Machine-learning estimates, not calculations

surrogate r²SCAN+rVV10 predicts that the tetragonal Mn2Au(001)/CsCl-type HoHg(100) interface has an interfacial work of separation of 2.75 J/m2. surrogate r²SCAN+rVV10 gives Fm-3m SnF3(100) on P4/nmm PbBrF(001) an interfacial work of separation of 0.32 J/m2. surrogate r²SCAN+rVV10 gives the rhombohedral Y2C(0001)/orthorhombic Fe3Al2Si4(001) interface an interfacial work of separation of 3.19 J/m2. surrogate r²SCAN+rVV10 predicts that the cubic AcH2(111)/SiO2(001) [P41212] interface (remark: this method failed a lab check: work of separation) has an interfacial work of separation of 2.3 J/m2. surrogate r²SCAN+rVV10 predicts that the α-Pa(101)/rhombohedral Ti8C5(01-12) interface has an interfacial work of separation of 3.52 J/m2. surrogate r²SCAN+rVV10 gives the olivine-structured BeAl2O4(101)–V(110) interface (remark: this method failed a lab check: a work of adhesion's change between two substrates) an interfacial work of separation of 2.18 J/m2. surrogate r²SCAN+rVV10 gives the tetragonal Pt3Ge(112)/cubic ZnS(110) interface (remark: this method failed a lab check: work of separation) an interfacial work of separation of 1.28 J/m2. surrogate r²SCAN+rVV10 gives Fm-3m ZrN(100) on P-4m2 AlGaAs2(112) [zincblende (110)] (remark: this method failed a lab check: work of separation) an interfacial work of separation of 1.29 J/m2. surrogate r²SCAN+rVV10 predicts that the TiSi2(001) [Fddd]/CsCl-type PrCd(111) interface has an interfacial work of separation of 2.22 J/m2. surrogate r²SCAN+rVV10 gives the C40-structured TaSi2(10−11)–Os(0001) interface (remark: this method has passed no lab check, and failed one on pairs that react) an interfacial work of separation of 4.43 J/m2. surrogate r²SCAN+rVV10 predicts that the cubic YPd3(100)/cubic RbI(100) interface (remark: this method failed a lab check: work of separation) has an interfacial work of separation of 0.74 J/m2. surrogate r²SCAN+rVV10 gives the cubic Rb2Te(111)/cubic ZnFe2O4(111) interface an interfacial work of separation of 1.03 J/m2. surrogate r²SCAN+rVV10 predicts that the tetragonal Ni3P(100)/hexagonal BaAgP(10-10) interface (remark: this method failed a lab check: work of separation) has an interfacial work of separation of 2.08 J/m2. surrogate r²SCAN+rVV10 predicts that the perovskite Ti3AlC(100)/tetragonal Bi2O2Te(103) interface (remark: this method failed a lab check: work of separation) has an interfacial work of separation of 2.52 J/m2. surrogate r²SCAN+rVV10 predicts that the trigonal Ti2O(01-11)/trigonal Te(10-10) interface (remark: this method failed a lab check: work of separation) has an interfacial work of separation of 2.23 J/m2. surrogate r²SCAN+rVV10 gives the Ta-terminated ε-Fe2N-structured Ta2N(0001)–Zn(0001) interface (remark: this method has passed no lab check, and failed one on pairs that react) an interfacial work of separation of 3.44 J/m2.